Pnnm Bi2O2S(021) on P63/m PrBr3(11-20) by ML-r²SCAN+rVV10 with HSE06 band edges (remark: 4f levels left out) => valence band lineup (film measured from the substrate) 2.1 eV
Mg₃NF₃(100) (Pm3̄m)/ZnO(0001)B (P6₃mc) heterointerface, fit 2 by ML-r²SCAN+rVV10 with HSE06 band edges => valence band lineup (film measured from the substrate) 0.3 eV
R-3m NaYS2(10-14) on F-43m InP(110) by ML-r²SCAN+rVV10 with HSE06 band edges => valence band lineup (film measured from the substrate) -1.3 eV
LaOF(001) (P4/nmm)/Al₂O₃(100) (C2/m) heterointerface by ML-r²SCAN+rVV10 with HSE06 band edges => valence band lineup (film measured from the substrate) 0.4 eV
Rb₂HgO₂(001) (I4/mmm)/GeSbSe(001) (Pnna) heterointerface by ML-r²SCAN+rVV10 with HSE06 band edges => valence band lineup (film measured from the substrate) 0.8 eV
I41/amd TiO2(101) on P-4m2 AlInP2(100) [zincblende (110)] by ML-r²SCAN+rVV10 with HSE06 band edges => valence band lineup (film measured from the substrate) -2.8 eV
CaIn₂P₂(0001) (P6₃/mmc)/InP(111)B (F4̄3m) heterointerface by ML-r²SCAN+rVV10 with HSE06 band edges => valence band lineup (film measured from the substrate) 0.7 eV
BaMg₂Bi₂(0001) (P3̄m1)/Y₃Al₅O₁₂(110) (Ia3̄d) heterointerface by ML-r²SCAN+rVV10 with HSE06 band edges => valence band lineup (film measured from the substrate) 4.6 eV
ZnTiO₃(101̄4) (R3̄)/InN(101̄0) (P6₃mc) heterointerface by ML-r²SCAN+rVV10 with HSE06 band edges => valence band lineup (film measured from the substrate) -1.9 eV
Pnma SrCaSi(001) on I4/mmm Bi2O2Se(103) by ML-r²SCAN+rVV10 with HSE06 band edges => valence band lineup (film measured from the substrate) 1.3 eV
CuAlTe₂(001) (I4̄2d)/SiO₂(101̄0) (P3₂21) heterointerface by ML-r²SCAN+rVV10 with HSE06 band edges => valence band lineup (film measured from the substrate) 4.3 eV
NdRhO₃(100) (Pnma)/Ca₃PN(110) (Pm3̄m) heterointerface by ML-r²SCAN+rVV10 with HSE06 band edges (remark: 4f levels left out) => valence band lineup (film measured from the substrate) -1.4 eV